Machine-learning estimates, not calculations

zinc-blende GaP, Na in place of one Ga atom paired with an O_i interstitial
functional: estimated HSE06
binding energy associated with Na_Ga(-1) + O_i(0) → Na_Ga–O_i(-1): 0.54 eV

zinc-blende InP (space group F-43m), single Ga atom replacing P as a nearest neighbour of the Si-on-In substitution
functional: surrogate HSE06
binding energy (attraction positive) for Ga_P(-1) + Si_In(+1) → Ga_P–Si_In(0): 0.78 eV

wurtzite AlN, C replacing a N atom paired with P on the Al site
functional: surrogate HSE06
binding energy with the Fermi level at mid-gap: 2.39 eV

diamond cubic Si (space group Fd-3m), substitutional Pd on the Si sublattice paired with interstitial N
functional: ML-HSE06
remark: shallow levels aren't counted
ε(+1/0) referenced to the valence band edge: 0.38 eV